A fitted model's guesses for materials that may not exist:

| crystal | symmetry | theory | imaginary part of the interband dielectric function at 3 eV |
|---|---|---|---|
| Ag2Au4ScSn | R-3m | ML-r²SCAN | 9.6 |
| CaZnAuSi2 | I-4m2 | ML-r²SCAN | 18.8 |
| Zr3PdAu2Al3 | P-62m | ML-r²SCAN | 13.3 |
| W-Pt-Co compound W3Pt2Co3 | #71 | ML-r²SCAN | 24.4 |
| nickel indium silicide Ni4InSi | #26 | ML-r²SCAN | 9.5 |
| Sr-Au-Ni compound Sr5Au2Ni | #140 | ML-r²SCAN | 3.91 |
| Y3AgN | Cmcm | ML-r²SCAN+rVV10 | 6.53 |
| La-Pt-Mg-Au compound LaPt2MgAu4 | #166 | ML-r²SCAN | 11.4 |
| Ga2RhIn | P4/mmm | ML-r²SCAN | 14.9 |
| Nb6MoGe | Pm-3 | ML-r²SCAN | 19.0 |
| yttrium manganese iron germanide YMn4Fe2Ge6 | #191 | ML-r²SCAN | 15.7 |
| VRh2Zn | Pmmm | ML-r²SCAN | 24.4 |
| strontium niobium arsenide Sr3Nb2As4 | #115 | ML-r²SCAN | 8.3 |
| Sc-Ir-Cu compound Sc6IrCu5 | #65 | ML-r²SCAN | 7.58 |
| Sr9Ca4Mg6In9Ge6Ir3 | P-62m | ML-r²SCAN | 11.9 |
| Hf4Ta5VTc2W6 | #119 | ML-r²SCAN | 18.9 |
| Nb2Pd3GeSb4 | P-4m2 | ML-r²SCAN | 17.4 |
| Sc-Pd-Pt-Co compound Sc3PdPt6Co2 | #166 | ML-r²SCAN | 14.8 |
| Y-Al compound YAl28 | #217 | ML-r²SCAN | 7.03 |
| NiSbTe | #31 | ML-r²SCAN | 17.0 |
| La-Ag-Ga compound La4Ag3Ga2 | #164 | ML-r²SCAN | 8.8 |
| W-Mo compound WMo15 | #65 | ML-r²SCAN | 24.7 |
| copper cobalt platinum selenide CuCoPtSe4 | #74 | ML-r²SCAN | 12.4 |
| Sc-Ni-Zn compound ScNiZn2 | #225 | ML-r²SCAN | 11.1 |